Properties predicted by machine learning for real and hypothetical materials.

With ML-r²SCAN+rVV10 with HSE06 band edges, we obtain for InN(10-10) (P6$_3$mc) grown on GaN(11-20) (P6$_3$mc) a VBM of InN relative to GaN of 0.52 eV.
With ML-r²SCAN+rVV10 with HSE06 band edges, we obtain for YN(100) (Fm-3m) grown on MgB$_9$N(10-11) (R-3m) a VBM of YN relative to MgB$_9$N of -0.08 eV.
With ML-r²SCAN+rVV10 with HSE06 band edges, we obtain for P63/mmc YSF(10-10) on R-3c Al2O3(0001) a VBM of YSF relative to Al$_2$O$_3$ of 0.82 eV.
With ML-r²SCAN+rVV10 with HSE06 band edges, we obtain for MgI$_2$(0001) (P-3m1) grown on ZnPtF$_6$(01-12) (R-3) a VBM of MgI$_2$ relative to ZnPtF$_6$ of 3.17 eV.
With ML-r²SCAN+rVV10 with HSE06 band edges, we obtain for F-43m TmNiSb(110) on F-43m BeTe(110) (remark: 4f levels left out) a VBM of TmNiSb relative to BeTe of 1.03 eV.
Calculations on SiO$_2$(10-10) (P3$_2$21) grown on SrTe(100) (Fm-3m) with ML-r²SCAN+rVV10 with HSE06 band edges yield a VBM of SiO$_2$ relative to SrTe of -3.72 eV.
With ML-r²SCAN+rVV10 with HSE06 band edges, we obtain for P63/mmc BN(0001) on Cmc21 K2Se3(110) a VBM of BN relative to K$_2$Se$_3$ of -1.92 eV.
With ML-r²SCAN+rVV10 with HSE06 band edges, we obtain for RbBr(100) (Fm-3m) grown on Sb$_2$S$_3$(100) (Pnma) a VBM of RbBr relative to Sb$_2$S$_3$ of -1.11 eV.
Calculations on Gd$_3$GaO$_6$(110) (Cmc2$_1$) grown on Te$_2$O$_5$(001) (P2$_1$) with ML-r²SCAN+rVV10 with HSE06 band edges (remark: 4f levels left out) yield a VBM of Gd$_3$GaO$_6$ relative to Te$_2$O$_5$ of 0.76 eV.
With ML-r²SCAN+rVV10 with HSE06 band edges, we obtain for YF$_3$(101) (Pnma) grown on Cs$_2$O(10-14) (R-3m) a VBM of YF$_3$ relative to Cs$_2$O of -5.89 eV.
Calculations on K$_3$P(10-10) (P6$_3$/mmc) grown on WSe$_2$(0001) (P6$_3$/mmc) with ML-r²SCAN+rVV10 with HSE06 band edges yield a VBM of K$_3$P relative to WSe$_2$ of 0.81 eV.
With ML-r²SCAN+rVV10 with HSE06 band edges, we obtain for CaAl$_4$O$_7$(110) (C2/c) grown on Li$_2$CeP$_2$(0001) (P-3m1), lattice match 2 a VBM of CaAl$_4$O$_7$ relative to Li$_2$CeP$_2$ of -2.80 eV.